Neural-network predictions for known or invented materials (not calculations)

When the monoclinic SrBe₂AsP (0 1 0) surface (P2₁, #4) is calculated with an ML model of the study of adsorption in HSE06+D4 (starting from r2SCAN's structures), the HSE06+D4 adsorption energy of sulfur is -1.0 eV.

When monoclinic In₈Hf₂O₁₅ (C2/c, #15) is calculated with ML-r2SCAN, the ΔEf is -2.2 eV atom⁻¹.